Estimated by a model fitted to DFT

At the ML-estimated r2SCAN+rVV10 level, La(111) on MoO3(100) (molybdite structure) (remark: this method failed a lab check: a work of adhesion's change between two substrates) shows a work of separation of 4.78 J/m².
According to ML-estimated r2SCAN+rVV10, Au(111) in contact with Nb₂C(011̄2) (anti-CdI2 structure) (remark: this method has passed no lab check, and failed one on pairs that react) has a work of separation of 3.27 J/m².
According to ML-estimated r2SCAN+rVV10, the Li(100)/Co₂MnAl(111) interface has a work of separation of 2.57 J/m².
According to ML-estimated r2SCAN+rVV10, the LaMg₃(100)/YB₂(101̄1) interface has a work of separation of 1.94 J/m².
At the ML-estimated r2SCAN+rVV10 level, the CaAg(010)/Na(110) interface shows a work of separation of 0.64 J/m².
According to ML-estimated r2SCAN+rVV10, the Ir(111)/Li(111) interface has a work of separation of 3.51 J/m².
At the ML-estimated r2SCAN+rVV10 level, the HoS(100)/NiSi₂(110) interface shows a work of separation of 1.53 J/m².
According to ML-estimated r2SCAN+rVV10, Fd-3m LaRu2(100) on P-6m2 LiPd(10-10) has a work of separation of 3.07 J/m².
According to ML-estimated r2SCAN+rVV10, the AlN(101̄0)/CrCl₃(0001) interface has a work of separation of 0.36 J/m².
At the ML-estimated r2SCAN+rVV10 level, the PtSn₂(111)/GaAs(111)B interface (remark: this method failed a lab check: work of separation) shows a work of separation of 1.29 J/m².
At the ML-estimated r2SCAN+rVV10 level, the Bi₂MoO₆(100)/BaI₂(001) interface shows a work of separation of 0.7 J/m².
At the ML-estimated r2SCAN+rVV10 level, the InNbO₄(010)/SiO₂(001) (P4₁2₁2) interface shows a work of separation of 2.72 J/m².
At the ML-estimated r2SCAN+rVV10 level, the BaAgSb(0001)/SnS₂(0001) interface shows a work of separation of 0.71 J/m².
According to ML-estimated r2SCAN+rVV10, the Ir₃Ge₇(110)/AlInAs₂(100) [zincblende (110)] interface (remark: this method failed a lab check: work of separation) has a work of separation of 1.8 J/m².
According to ML-estimated r2SCAN+rVV10, the Mo₅Si₃(110)/CoGa(110) interface has a work of separation of 3.63 J/m².
At the ML-estimated r2SCAN+rVV10 level, the BaBr₂(100)/CaO₂(001) interface shows a work of separation of 0.28 J/m².
At the ML-estimated r2SCAN+rVV10 level, the LaCuOSe(100)/ZnSnF₆(011̄2) interface shows a work of separation of 0.63 J/m².
At the ML-estimated r2SCAN+rVV10 level, the CuAu(101)/cubic CdSe(100) interface (remark: this method failed a lab check: work of separation) shows a work of separation of 0.96 J/m².
At the ML-estimated r2SCAN+rVV10 level, Ba(110) in contact with In₂O₃(112̄0) (corundum structure) (remark: this method failed a lab check: a work of adhesion's change between two substrates) shows a work of separation of 2.31 J/m².
At the ML-estimated r2SCAN+rVV10 level, the Sc₂C(011̄1)/Dy(0001) interface shows a work of separation of 2.21 J/m².
At the ML-estimated r2SCAN+rVV10 level, the Ag(100)/BaSrTi₂O₆(110) [perovskite (100)] interface (remark: this method failed a lab check: work of separation) shows a work of separation of 1.16 J/m².
At the ML-estimated r2SCAN+rVV10 level, the HfIr₃(100)/TiO₂(112) (I4₁/amd) interface (remark: this method failed a lab check: work of separation) shows a work of separation of 2.4 J/m².
According to ML-estimated r2SCAN+rVV10, the PtS(101)/BaS₃(100) interface has a work of separation of 1.49 J/m².
According to ML-estimated r2SCAN+rVV10, the TbTe(100)/FeRh(110) interface has a work of separation of 2.03 J/m².
At the ML-estimated r2SCAN+rVV10 level, the V₃B₄(001)/MoC(101̄0) interface shows a work of separation of 7.07 J/m².
At the ML-estimated r2SCAN+rVV10 level, the LuRh₂(111)/TiW(100) [bcc (100)] interface shows a work of separation of 5 J/m².
According to ML-estimated r2SCAN+rVV10, the MnAl(001)/Pb₂ZrTiO₆(110) [perovskite (100)] interface (remark: this method failed a lab check: work of separation) has a work of separation of 2.02 J/m².
At the ML-estimated r2SCAN+rVV10 level, P63/mmc LaSeF(10-10) on I-42d MgGeP2(001) shows a work of separation of 0.86 J/m².
At the ML-estimated r2SCAN+rVV10 level, the Co₂FeAl(111)/LaRh₂(111) interface shows a work of separation of 3.07 J/m².
According to ML-estimated r2SCAN+rVV10, Im-3m Ta(100) on P6/mmm AlB2(10-12) has a work of separation of 4.26 J/m².
At the ML-estimated r2SCAN+rVV10 level, the Pd(100)/CrO₂(110) interface shows a work of separation of 1.77 J/m².
At the ML-estimated r2SCAN+rVV10 level, the TmTl(110)/TaSi₂(0001) interface shows a work of separation of 2.62 J/m².